These calculated values have been blurred a little, so none is exact

We ran approximate HSE06 on a vacancy left by a missing O atom and Al on the Si sublattice on neighbouring sites in zircon, ZrSiO4 and found that its transition level above valence band (+1/0) is 4.6 eV.
We ran approximate HSE06 on the N_i-N_i complex in monoclinic HfO2 (P21/c) (remark: the host may rearrange around N_i–N_i(-4); N_i–N_i(-4) may not be converged) and found that its location of ε(-2/-4) above the valence band edge is 3.79 eV.
When the 1NN complex of a single Ga vacancy with O at a site normally held by N in α-GaN is calculated with approximate HSE06, the ε(-1/-2) above the valence band maximum is 1.16 eV.
We ran approximate HSE06 on C on Al's site next to C on Al's site in α-Al2O3 and found that its ε(+4/+3) referenced to the valence band edge is 0.14 eV.
When an In vacancy in InGaZnO4 (P2/m) (an ordered alloy) is calculated with approximate HSE06 (remark: the host may rearrange around v_In(0)), the E(0/-2) − E_VBM is 1.44 eV.
When F on the O sublattice directly beside Hf at a site normally held by Zr in monoclinic ZrO2 (P21/c) is calculated with approximate HSE06, the +1/0 ionization level above the VBM is 5.04 eV.
We ran approximate HSE06 on an extra, interstitial O atom next to an O atom at an interstitial site in cubic Y2O3 (Ia-3) and found that its transition level above valence band (0/-2) is 1.62 eV.
We ran approximate HSE06 on the F_O-V_O pair in zircon-type HfSiO4 and found that its +1/-1 level relative to the VBM is 6.01 eV.
We ran approximate HSE06 on Ga in place of one As atom next to N replacing an As atom in cubic GaAs and found that its -1/-2 level, VBM-referenced is 0.8 eV.
We ran approximate HSE06 on the nearest-neighbour configuration of Hf substituting for Al and one Ge atom in place of a host Al atom in wurtzite AlN and found that its position of the -1/-2 level above the VBM is 5.13 eV.
When the first-neighbour pair formed by Fe substituting for Ga and Ca substituting for Ga in monoclinic Ga2O3 is calculated with approximate HSE06, the E(+1/0) − E_VBM is 0.18 eV.
We ran approximate HSE06 on a vacancy on the O sublattice paired with Zr substituting for Si at nearest-neighbour distance in α-quartz SiO2 (remark: Zr_Si–v_O(+2) may not be converged) and found that its thermodynamic charge transition level (+2/0) from the valence band is 3.15 eV.